Machine-learning estimates, not calculations

IGZO (space group #10), As_{In}–Zr_{Zn} pair, long-range-ordered alloy; estimated HSE06; binding energy (positive if they attract) (As_In(+2) + Zr_Zn(+2) → As_In–Zr_Zn(+4)): -0.83 eV
wurtzite gallium nitride (space group #186), Mn_{Ga}–Mn_{Ga} pair; surrogate HSE06; binding energy (positive if they attract) (Mn_Ga(-1) + Mn_Ga(-1) → Mn_Ga–Mn_Ga(-2)): -0.23 eV
diamond-cubic germanium (space group #227), Al_{Ge}–Ni_{i} pair; surrogate HSE06; binding energy (positive if they attract) (Al_Ge(-1) + Ni_i(0) → Al_Ge–Ni_i(-1)): 0.18 eV
alpha-alumina, N_{O}–Nb_{Al} pair; ML-HSE06; binding energy (positive if they attract) (Fermi level at the conduction band's bottom): -0.67 eV
m-hafnium oxide, Re_{Hf}–V_{O} pair; ML-estimated HSE06; binding energy (positive if they attract) (Re_Hf(0) + v_O(0) → Re_Hf–v_O(0)): 0.93 eV
Si2N2O (space group Cmc21), Ga on N's site next to Hf on Si's site; ML-estimated HSE06; binding energy (positive if they attract) (between neutral defects): 0.48 eV
CaF2 (space group Fm-3m), Sn on Ca's site next to Sn on Ca's site; surrogate HSE06; binding energy (positive if they attract) (Sn_Ca(0) + Sn_Ca(0) → Sn_Ca–Sn_Ca(0)): 0.55 eV
α-quartz silica, Hf_{Si}–Te_{O} pair; estimated HSE06; binding energy (positive if they attract) (Hf_Si(-1) + Te_O(-1) → Hf_Si–Te_O(-2)): 1.19 eV